Learned estimates of DFT results (not calculations):

Calculations on RbYMo2O8 (P2/c, monoclinic) with ML-r²SCAN (remark: without LO-TO splitting) yield a highest zone-center phonon frequency of 953 cm-1.
With ML-r2SCAN+rVV10, we obtain for a cubic CsAu(100)/orthorhombic Sr3As4(010) junction (remark: this method failed a lab check) a work of separation of 0.8 J/m².